These calculated values have been blurred a little, so none is exact.

For reference, the approximate LDA (VASP, on a learned potential's structure) segregation energy per defect for Ru (10-15) GB structure 2 with O_i at site 2 is about -2.5 eV.
Approximate DFT (r2SCAN) | Ir Σ3(111) with H_i at GB site 1 | segregation energy per defect | about -0.57 eV
As for a Σ9(114) grain boundary in W, second form, with Cl for its roomy atom, the segregation energy per defect with approximate r2SCAN (Ansatz, on a learned potential's structure, grain ang: 15, mesh ang: 32, relaxed ang: 10) comes out at about -2.37 eV.
In this work, the segregation energy per defect for the Ru (11-21) GB + S interstitial (site #1) at the approximate r2SCAN (VASP, on a learned potential's structure, grain ang: 14, mesh ang: 32, relaxed ang: 10) level is about -0.83 eV.
Approximate DFT (r2SCAN) puts the segregation energy per defect for the Σ19(331) GB of Rh decorated with N in interstice 1 at about -1.3 eV.
Turning to a Σ11(113) rhodium grain boundary containing an interstitial carbon impurity at site 1, the approximate r2SCAN (Ansatz, on a learned potential's structure, coarse mesh) segregation energy per defect amounts to -0.29 eV.
Approximate r2SCAN (Ansatz, mesh ang: 32) puts the segregation energy per defect for the C-doped Co Σ9(221) grain boundary (interstitial positions 1 and 3 both occupied) at about -0.6 eV.
For a (10-11) GB in ruthenium decorated with C in void 1, in a supercell 2 times the size of the base cell, the segregation energy per defect expected from approximate r2SCAN (VASP, on a learned potential's structure, cutoff ev: 450, mesh ang: 32, semicore: True) is -0.61 eV.
In this work, the segregation energy per defect for a Σ19(331) grain boundary in Rh with O in hole 1 at the approximate r2SCAN (VASP, on a learned potential's structure, cutoff ev: 450, mesh ang: 32, semicore: True) level is -1.7 eV.
For a system consisting of the Mo Σ5(310) grain boundary with substitutional S at the loose site in a 2-fold supercell, the approximate r2SCAN (Ansatz, on a learned potential's structure, mesh ang: 32) segregation energy per defect is about -1.70 eV.
With approximate r2SCAN (VASP, on a learned potential's structure, cutoff ev: 450, mesh ang: 32), the segregation energy per defect for a Σ17(530) grain boundary in Cu with O at interstitial site 1 is about -1.3 eV.
Applied to the Cl-decorated W Σ9(114) grain boundary (GB variant 2, interstitial site 2 plus the roomy substitutional site), approximate r2SCAN (Ansatz, on a learned potential's structure, coarse mesh, spin orbit: True) gives the segregation energy per defect as -2.94 eV.
The approximate LDA (Quantum ESPRESSO, on a learned potential's structure) segregation energy per defect for the Ru (21-30) GB + C interstitial (site #1) is about -1.5 eV.
Evaluating the segregation energy per defect for the Ru (11-21) GB + C interstitial (site #1) with approximate r2SCAN (Ansatz, on a learned potential's structure, mesh ang: 32) gives about -0.76 eV.
At the approximate r2SCAN (Ansatz, on a learned potential's structure, mesh ang: 32) level, the segregation energy per defect for the Σ13(134) boundary of Cu with C segregated to both interstitial position 1 and the compact substitutional site is -1.42 eV.
Method: approximate r2SCAN (Ansatz, on a learned potential's structure, mesh ang: 32); property: segregation energy per defect; structure: a Σ5(310) molybdenum grain boundary with oxygen occupying interstitial position 1; value: -1.69 eV.
The approximate r2SCAN (VASP, on a learned potential's structure, cutoff ev: 450, mesh ang: 32, semicore: True) prediction for the segregation energy per defect of a Σ = 3 (111) boundary in molybdenum with the atom at its spacious site removed is about -3.36 eV.
